Machine-learning estimates, not calculations

wurtzite AlN [P63mc], nearest-neighbor pair of an Al_i interstitial and S replacing a N atom by ML-predicted HSE06 => association energy for S_N(+1) + Al_i(+1) → S_N–Al_i(+2) -0.42 eV
wurtzite ZnO, Sc on Zn's site next to interstitial Mn by estimated HSE06 => energy released by the reaction Sc_Zn(+1) + Mn_i(+2) → Sc_Zn–Mn_i(+3) -0.97 eV
zinc-blende InP [F-43m], In on the P sublattice paired with As substituting for In at nearest-neighbour distance by surrogate HSE06 => binding energy with pair and constituents neutral 1.98 eV
CaF2, Si interstitial in the +2 charge state, fluorite-type by surrogate r2SCAN => diffusion barrier 1.55 eV
β-Ga2O3, In-on-Ga substitution immediately neighbouring Ni occupying one Ga site by surrogate HSE06 => neutral-state association energy -0.01 eV
zircon-type HfSiO4, 1NN complex of one K atom in place of a host Hf atom with substitutional Ga on the Si site by estimated HSE06 (remark: shallow levels aren't counted) => -3/-4 ionization level above the VBM 2.6 eV
MgO [Fm-3m], nearest-neighbor pair of Ca replacing a Mg atom and Be substituting for Mg by ML-HSE06 => reaction energy gain for Be_Mg(-1) + Ca_Mg(0) → Be_Mg–Ca_Mg(-1) 0.25 eV
SiGe, ordered as zinc blende (the real alloy is random), S occupying one Ge site directly beside a single Zr atom replacing Si by ML-estimated HSE06 => energy released by the reaction S_Ge(0) + Zr_Si(0) → S_Ge–Zr_Si(0) 0.94 eV
hexagonal La2O3, 1NN complex of C at a site normally held by La with one N atom in an interstitial position by surrogate HSE06 => binding energy (positive if they attract) (Fermi level at mid-gap) 1.51 eV
zinc-blende GaAs, interstitial Mn next to a N_i interstitial by estimated HSE06 (remark: shallow levels aren't counted) => +1/0 thermodynamic level (from VBM) 0.53 eV
monoclinic HfO2 [P21/c], single N atom replacing O paired with a single Hf vacancy at nearest-neighbour distance by ML-HSE06 => energy lowering upon pairing, N_O(+4) + v_Hf(0) → N_O–v_Hf(+4) 4.93 eV
4H-SiC, F on C's site next to Mg on Si's site by ML-HSE06 => energy gain upon F_C(+1) + Mg_Si(-1) → F_C–Mg_Si(0) 3.57 eV
cubic Y2O3, complex of the Na interstitial and C at an interstitial site at nearest-neighbour separation by surrogate HSE06 (remark: shallow levels aren't counted) => transition level above valence band (+5/+3) 2.06 eV
CuAu-I ordered InGaAs2 [P-4m2], Sr on the In sublattice as a nearest neighbour of the V_Ga defect, an ordered alloy by ML-estimated HSE06 => association energy for Sr_In(-1) + v_Ga(-1) + h⁺ → Sr_In–v_Ga(-1) 0.49 eV
α-quartz SiO2, Ca at a Si site next to a N_i interstitial by estimated HSE06 (remark: shallow levels aren't counted) => transition level above valence band (+2/+1) 0.55 eV
wurtzite GaN, Mg on Ga's site next to interstitial Cl by ML-HSE06 (remark: shallow levels aren't counted) => E(-1/-2) − E_VBM 3.04 eV